ML-r2SCAN gives non-crystalline lanthanum-boron-carbon (4 at.% La, 19 at.% B and 77 at.% C) (remark: a learned potential made the glass) a mass density of 4.68 g/cm³.